A fitted model's guesses for possibly hypothetical materials.

Task: estimate the ML-r2SCAN shifted to the HSE06 gap result for monoclinic AuTeO$_4$ in C2/m, no. 12.
Answer: direct absorption onset at α = 1 μm⁻¹ 1.86 eV

Task: estimate the ML-r2SCAN shifted to the HSE06 gap result for monoclinic AgRuF$_5$ in C2/c, no. 15.
Answer: direct absorption onset at α = 1 μm⁻¹ 2.48 eV

Task: estimate the ML-r2SCAN+rVV10 shifted to the HSE06 gap result for V2Si2W2O15 in P-1.
Answer: direct absorption onset at α = 1 μm⁻¹ 3.57 eV

Q: What does ML-r2SCAN shifted to the HSE06 gap give for orthorhombic Rb$_2$BiMoO$_4$(AsO$_4$) in Ibca, no. 73?
A: The direct absorption onset at α = 1 μm⁻¹ is 4.84 eV.